# Approximate values from a learned model for possibly hypothetical materials (not calculations)

Within ML-r2SCAN meta-GGA, ZrHf4C4 [C2/m] is found to have a bulk modulus B of 201 GPa.
a-Fe73P27 (at.%) was studied in ML-r2SCAN meta-GGA (remark: a learned potential made the glass; the modulus is about 15% above a fully relaxed glass's), where its Young's modulus E equals 153 GPa.
Ni4TmP2 [P42/mnm] was studied in ML-r2SCAN meta-GGA (remark: 4f levels left out), where its estimated band gap equals 0.00 eV.
CrTa8Zr7C16 [P-1] was studied in ML-GGA-PBEsol, where its bulk modulus B equals 287 GPa.
the Mo2N(001)/hexagonal GaN(11-20) contact was studied in ML-r2SCAN+rVV10 with HSE06 band edges (remark: this method failed a lab check), where its electron barrier height equals 1.00 eV.
Within ML-HSE06 hybrid DFT, Mg on Si's site in ZnMgSi2N4 [I-4] (remark: further charges may be stable) is found to have an acceptor ionization energy (0/1-) of 1.19 eV.
Within ML-r2SCAN meta-GGA, Au9Rh18Mg6Y2Li9 [R3m] is found to have an elastic shear modulus of 52 GPa.
Within ML-r2SCAN+rVV10, monolayer Bi2Te3 on Ca2N is found to have a work of adhesion W_adh for rigid separation of 2.00 J/m^2.
Within ML-HSE06 hybrid DFT, Co4MnSi3 [Amm2] is found to have an estimated band gap of 0.00 eV.
Within ML-r2SCAN+rVV10, the Ni(111)/1L arsenene contact is found to have a work of adhesion W_adh for rigid separation of 1.70 J/m^2.
PdCoNi2N [P4/mmm] was studied in ML-r2SCAN meta-GGA, where its estimated band gap equals 0.00 eV.
V_Er[0] in Nb7Er4Si6 [Im-3m] (Er-rich growth conditions) was studied in ML-r2SCAN meta-GGA, where its formation energy equals 3.67 eV.
Within ML-r2SCAN+rVV10, monolayer MoSe2 on Bi(0001) is found to have a work of adhesion W_adh for rigid separation of 0.29 J/m^2.
Within ML-r2SCAN+rVV10, monolayer MoSe2 on W(111) is found to have a work of adhesion W_adh for rigid separation of 1.73 J/m^2.
Within ML-r2SCAN+rVV10, non-crystalline In2O3–Ga2O3–SiO2–SnO2 (31.5 mol% In2O3, 29.8 mol% Ga2O3, 21 mol% SiO2, 17.7 mol% SnO2) (remark: a learned potential made the glass) is found to have an energy of formation ΔE_f of -2.02 eV per atom.
Within ML-r2SCAN meta-GGA, Sr2NpO5 [C2/c] is found to have a ΔH_f of -3.28 eV per atom.
Within ML-r2SCAN+rVV10 with HSE06 band edges, Sb(0001)/Hf-terminated SrHfO3(010) is found to have an electron barrier height of 3.36 eV.
AlAs0.375P0.625/AlAs0.625P0.25Sb0.125 on GaAs(001) was studied in ML-HSE06 + SOC (remark: this method failed a lab check), where its CBM of AlAs0.625P0.25Sb0.125 relative to AlAs0.375P0.625 equals 0.19 eV.
Within ML-r2SCAN meta-GGA, Mg3Nb/a-Al2O3 (remark: a learned potential made the glass) is found to have a work of adhesion W_ad for rigid separation of 1.59 J/m^2.
Within ML-HSE06 hybrid DFT, non-crystalline Ge9Te75Se16 (at.%) (remark: a learned potential made the glass) is found to have an estimated electronic gap not counting tail states of 1.28 eV.
Within ML-r2SCAN meta-GGA, a (010)-oriented surface of V3Th [Cmcm] is found to have a work function φ of 3.11 eV.
Within ML-r2SCAN+rVV10, non-crystalline TiO2–Nb2O5–WO3 (60.1 mol% TiO2, 22.7 mol% Nb2O5, 17.2 mol% WO3) (remark: a learned potential made the glass) is found to have an energy of formation ΔE_f of -2.94 eV per atom.
Mn2BaAsO4 [C2] was studied in ML-r2SCAN+U, where its bulk modulus B equals 55 GPa.
Within ML-r2SCAN+rVV10, Fe2LaO4I [P4/mmm] is found to have an isotopically pure average lattice thermal conductivity at 300 K (r2SCAN, BTE) of 5.6 W m⁻¹ K⁻¹.